# Learned estimates of DFT results for possibly hypothetical materials (not calculations)

* SrHgHf2O6 (strontium mercury hafnium oxide) (space group #63), (001) slab: ML-r²SCAN surface energy σ 1.13 J m-2
* (N2SF7)(AsF6) (space group #14), (10-1) slab: ML-r2SCAN+rVV10 surface energy σ 0.11 J m-2
* MgZr5N6 (space group C2/m), (20-1) surface: ML-r²SCAN surface energy σ 1.66 J m-2
* Ni3Zr3Ge2 (space group P-1), (10-1) surface: ML-r²SCAN surface energy σ 1.79 J m-2
* BiCTe (space group P-6m2), (0001) surface: ML-r2SCAN+rVV10 surface energy σ 0.14 J m-2
* KLaSiTe4(001) surface (space group #4): ML-r²SCAN surface energy σ 0.14 J m-2
* Co-Pd-Ti compound Co6Pd7Ti16 (space group #225), (100) slab: ML-r2SCAN+rVV10 surface energy σ 2.37 J m-2
* ordered Mg0.75Zn0.25Te(100) surface (space group #31): ML-r²SCAN surface energy σ 0.32 J m-2